- amorphous Te oxynitride with 23% N: ML-DFT (r2SCAN) (remark: a learned potential made the glass) predicted gap with tail states 1.91 eV
- lithium germanide Li₃Ge (space group No. 221), (111) face: ML-RPBE adsorption energy of H by RPBE -0.26 eV
- non-crystalline B₀.₅₂Y₀.₂₉Al₀.₁₉Ox: ML-DFT (r2SCAN) (remark: a learned potential made the glass) static dielectric constant 9.0
- amorphous Si46Al45Zr9 oxide: ML-r²SCAN+rVV10 (remark: a learned potential made the glass) formation energy -3.10 eV/atom
- barium bismuth selenide Ba₄BiSe₂ (space group No. 63), (131) face: ML-r²SCAN+rVV10 surface energy 0.51 J/m²
- nickel silicide Ni₃Si (space group No. 62), neutral Vac_Si, at the Si-rich extreme: ML-DFT (r2SCAN) defect formation energy 3.19 eV
- In₀.₁₈₇₅Al₀.₂₅Ga₀.₅₆₂₅As/In₀.₂₅Ga₀.₇₅As₀.₆₂₅P₀.₃₇₅ interface (substrate: Al₀.₉₃₇₅Ga₀.₀₆₂₅As(110)): ML-HSE06 + SOC (remark: this method failed a lab check) electron barrier from the first layer into the second -0.13 eV
- Cu₂MgSiSeS₃ (space group No. 31): ML-HSE06 with spin-orbit coupling where it matters, over all directions mean electron mass 0.29 electron masses
- AlCdO₂Br (space group No. 107): ML-r²SCAN+D4 (remark: without LO-TO splitting) top optical phonon 788 cm⁻¹
- ZnSiAs₂(110)/SnSe(100) [Pnma]: ML-r²SCAN+rVV10 with HSE06 band edges valence offset (film less substrate) -0.01 eV
- Mg₃MnO₂(PtO₃)₂ (space group No. 12): ML-r²SCAN+U and HSE06 static permittivity 9.4
- non-crystalline Se₀.₃₅As₀.₃₃Sb₀.₃₂: ML-r²SCAN+rVV10 (remark: a learned potential made the glass) density 5.22 g/cm³
- Sc3SbO7 (space group Cmcm), at 300 K: ML-DFT (r2SCAN) isotopically pure lattice thermal conductivity 2.76 W/(m K)
- Pb in Au at 550 K: ML-DFT (r2SCAN) free energy of segregation to grain boundaries -0.48 eV
- strontium magnesium bismuth hydride SrMgBiH (space group No. 39): ML-DFT (r2SCAN) predicted band gap 1.38 eV
- interface between Tc₃Cu and a-Al₂O₃: ML-DFT (r2SCAN) (remark: a learned potential made the glass) unrelaxed work of separation 1.66 J/m²